Learned estimates of DFT results for materials that may not exist (not simulated directly):

compound  symmetry  system  functional  remark  result
InGaAs (87.5% In)–AlGaSb (25% Al) heterointerface, (001) orientation, at the in-plane lattice constant of InP  -  -  ML-HSE06 + SOC  this method failed a lab check  valence band lineup (first layer measured from the second layer) -0.6 eV
Sc2BSi  Cmcm  (111) surface  ML-r²SCAN  -  work function φ 3.8 eV
Pb5S4Te  #85  -  ML-HSE  -  estimated band gap 1.0 eV
P213 CoSi(100) on C2/m As2Te3(001)  -  -  ML-r2SCAN+rVV10 with HSE06 band edges  this method failed a lab check  electron barrier height 0.3 eV
Pm-3m RbAu(110) on F-43m GaP(110)  -  -  ML-r2SCAN+rVV10 with HSE06 band edges  -  valence band lineup (film measured from the substrate) 0.4 eV
film of TaON(100) on trigonal GeO2(10-10), fit 2  -  -  ML-r2SCAN+rVV10  this method failed a lab check  separation work 3.0 J m-2
Cr3Ir on amorphous Al2O3  -  -  ML-r²SCAN  a learned potential made the glass; this method failed a lab check  Φm,eff 4.3 eV
AgAlBa2O4(110) slab  #123  -  ML-r²SCAN  -  surface energy σ 0.9 J m-2
Ir5RuZr6  #10  -  ML-r²SCAN  -  elastic shear modulus 56 GPa
InAlTeSe  R3m  (11-20) surface, from the bulk band edges  ML-HSE  -  valence band maximum below the vacuum level 5.1 eV
Al3In3RuSn2  #189  pair of Al_Sn and Sn_Al antisite defects, charge: 0  ML-r²SCAN  -  swap energy ΔE_swap for two nearby atoms 0.3 eV
a-Hf0.7Tb0.3O1.85 in contact with Si  -  -  ML-r2SCAN with hybrid band edges  a learned potential made the glass; this method failed a lab check; 4f levels left out  conduction band discontinuity (insulator minus the semiconductor) 1.6 eV